ML-r²SCAN gives HfMnGe in P-31m a bulk-to-shear modulus ratio of 1.50.
ML-r²SCAN predicts that Co2Ga3Al9La6 in P-62m, hexagonal has a small-sphere absorption in water over the 400–700 nm range of 12.0 μm²/μm³.
ML-r²SCAN gives Sn2In4Hg2Mo in P2/m, monoclinic a magnetization of 0.011 T.
ML-r²SCAN with HSE06 band edges gives N on Al's site in Sr3AlN3 in P63/m (in the growth that favours it most) (remark: further charges may be stable) a defect formation energy at the valence band maximum (q = +1) of 2.21 eV.
ML-r²SCAN predicts that Ni2MgSc2 in P4/mbm, tetragonal has an Im ε_inter at ħω = 5 eV of 5.44.
ML-r²SCAN gives Zn2MgBaGe2 in P-3m1, trigonal a bulk modulus of 51 GPa.
ML-r²SCAN gives PtCo3 in Cmcm, orthorhombic an ωp,max of 6.03 eV.
ML-r²SCAN+rVV10 predicts that Sn5AuTe4 in I4/mmm, tetragonal has a reflectance (λ = 550 nm) of 72.1 %.